Q: What does ML-r2SCAN give for amorphous Si43N48O9 at 2.537 g/cm³ (remark: a learned potential made the glass)?
A: The DC dielectric constant is 6.6.

Task: estimate the ML-r2SCAN result for amorphous Si–Mg–Ge–O (21.9 at.% Si, 7.9 at.% Mg, 6.1 at.% Ge and 64 at.% O) (remark: a learned potential made the glass).
Answer: DC dielectric constant 5.5

Q: What does ML-r2SCAN give for amorphous Ta–Al–O (24 at.% Ta, 6.4 at.% Al and 69.6 at.% O) (remark: a learned potential made the glass)?
A: The DC dielectric constant is 15.

Task: estimate the ML-r2SCAN result for amorphous Sc53Al47 oxide (remark: a learned potential made the glass).
Answer: DC dielectric constant 14

Q: What does ML-r2SCAN give for amorphous Ta–Nb–Ge–O (20.2 at.% Ta, 6.6 at.% Nb, 2 at.% Ge and 71.1 at.% O) (remark: a learned potential made the glass)?
A: The DC dielectric constant is 19.

Task: estimate the ML-r2SCAN result for amorphous Zr–La–Ti–O (15.6 at.% Zr, 12.4 at.% La, 7.4 at.% Ti and 64.6 at.% O) (remark: a learned potential made the glass).
Answer: DC dielectric constant 24

Q: What does ML-r2SCAN give for amorphous Li–B–Mg–O (47.4 at.% Li, 7.2 at.% B, 5.4 at.% Mg and 39.9 at.% O) (remark: a learned potential made the glass)?
A: The DC dielectric constant is 8.

Task: estimate the ML-r2SCAN result for amorphous HfCOH (atomic ratio Hf:C:O:H = 58:16:4:22, ρ = 2.481 g/cm³) (remark: a learned potential made the glass).
Answer: DC dielectric constant 17

Task: estimate the ML-r2SCAN result for amorphous B–Zn–Si–Al–O (16.6 at.% B, 11.3 at.% Zn, 9.3 at.% Si, 3.2 at.% Al and 59.6 at.% O) (remark: a learned potential made the glass).
Answer: DC dielectric constant 6.1

Task: estimate the ML-r2SCAN result for amorphous Si–P–O–N (38.3 at.% Si, 2.9 at.% P, 8.8 at.% O and 50 at.% N) (remark: a learned potential made the glass).
Answer: DC dielectric constant 8

Task: estimate the ML-r2SCAN result for amorphous La58As28Hf14 oxynitride with 57% N (remark: a learned potential made the glass).
Answer: DC dielectric constant 24

Q: What does ML-r2SCAN give for amorphous GeSbSeS (atomic ratio Ge:Sb:Se:S = 58:18:12:12) (remark: a learned potential made the glass)?
A: The DC dielectric constant is 26.

Task: estimate the ML-r2SCAN result for amorphous Sn51In23Ga20Zr6 oxide (remark: a learned potential made the glass).
Answer: DC dielectric constant 15

Q: What does ML-r2SCAN give for amorphous In–Zn–Zr–O (21.8 at.% In, 14.6 at.% Zn, 5.4 at.% Zr and 58.2 at.% O) (remark: a learned potential made the glass)?
A: The DC dielectric constant is 17.

Task: estimate the ML-r2SCAN result for amorphous Te–Al–O (29.1 at.% Te, 5.1 at.% Al and 65.8 at.% O) (remark: a learned potential made the glass).
Answer: DC dielectric constant 19

Task: estimate the ML-r2SCAN result for amorphous AgAsSbSe (atomic ratio Ag:As:Sb:Se = 17:9:20:54) (remark: a learned potential made the glass).
Answer: DC dielectric constant 23

Q: What does ML-r2SCAN give for amorphous Si–Y–Mg–O–N (26.8 at.% Si, 7.9 at.% Y, 4.7 at.% Mg, 41.2 at.% O and 19.4 at.% N) (remark: a learned potential made the glass)?
A: The DC dielectric constant is 9.

Q: What does ML-r2SCAN give for amorphous La65Ir26Hf9 oxide (remark: a learned potential made the glass)?
A: The DC dielectric constant is 22.

Q: What does ML-r2SCAN give for amorphous GaSbTeSe (atomic ratio Ga:Sb:Te:Se = 22:35:40:3) (remark: a learned potential made the glass)?
A: The DC dielectric constant is 29.

Task: estimate the ML-r2SCAN result for amorphous Sn–Al–In–O (15.5 at.% Sn, 12.2 at.% Al, 9.2 at.% In and 63.1 at.% O) (remark: a learned potential made the glass).
Answer: DC dielectric constant 13

Task: estimate the ML-r2SCAN result for amorphous Ge–Zr–Sc–Si–O (14.2 at.% Ge, 8.3 at.% Zr, 7.6 at.% Sc, 4.5 at.% Si and 65.4 at.% O) (remark: a learned potential made the glass).
Answer: DC dielectric constant 12

Task: estimate the ML-r2SCAN result for amorphous Zr33Sn31Al22N14 oxide (remark: a learned potential made the glass).
Answer: DC dielectric constant 15

Q: What does ML-r2SCAN give for amorphous Si–In–O (31.4 at.% Si, 2.4 at.% In and 66.3 at.% O) (remark: a learned potential made the glass)?
A: The DC dielectric constant is 4.3.

Task: estimate the ML-r2SCAN result for amorphous P3Se7 (remark: a learned potential made the glass).
Answer: DC dielectric constant 10

Task: estimate the ML-r2SCAN result for amorphous GeTeSe (atomic ratio Ge:Te:Se = 21:37:42) (remark: a learned potential made the glass).
Answer: DC dielectric constant 14

Q: What does ML-r2SCAN give for amorphous Te–Al–Hf–Zr–O (11.1 at.% Te, 9.1 at.% Al, 9.1 at.% Hf, 5.6 at.% Zr and 65.2 at.% O) (remark: a learned potential made the glass)?
A: The DC dielectric constant is 16.

Task: estimate the ML-r2SCAN result for amorphous SiN0.136 (ρ = 2.238 g/cm³) (remark: a learned potential made the glass).
Answer: DC dielectric constant 16

Task: estimate the ML-r2SCAN result for amorphous Al–B–Ca–O (19.7 at.% Al, 12.6 at.% B, 9.6 at.% Ca and 58.1 at.% O) (remark: a learned potential made the glass).
Answer: DC dielectric constant 8

Q: What does ML-r2SCAN give for amorphous Ge27P15Ag58 (remark: a learned potential made the glass)?
A: The DC dielectric constant is 23.

Task: estimate the ML-r2SCAN result for amorphous Mg–Ge–In–O (22.8 at.% Mg, 11.4 at.% Ge, 8 at.% In and 57.7 at.% O) (remark: a learned potential made the glass).
Answer: DC dielectric constant 11

Q: What does ML-r2SCAN give for amorphous SnGaGeSe (atomic ratio Sn:Ga:Ge:Se = 13:4:21:62) (remark: a learned potential made the glass)?
A: The DC dielectric constant is 13.

Q: What does ML-r2SCAN give for amorphous Si–Y–Ca–O–N (26.6 at.% Si, 11.2 at.% Y, 3.7 at.% Ca, 27.4 at.% O and 30.9 at.% N) (remark: a learned potential made the glass)?
A: The DC dielectric constant is 12.